Q: What does ML-r2SCAN+U+rVV10 give for Cs2F5KOV (I4mm, tetragonal)?
A: The conduction-band effective mass is 17.7 m_e.

Q: What does ML-r2SCANh give for Rb2BaZn2O4 (C2/m)?
A: The ΔH_f is -1.78 eV per atom.

Q: What does ML-r2SCAN+rVV10 with HSE06 band edges give for a CuPd(110) coating on sinoite-type Si2N2O(110)?
A: The n-type Schottky barrier is 4.46 eV.

Task: estimate the ML-r2SCAN+rVV10 with HSE06 band edges result for a HfN(100) contact to 1L WSSe (S side down) (remark: this method failed a lab check).
Answer: n-type Schottky barrier 0.37 eV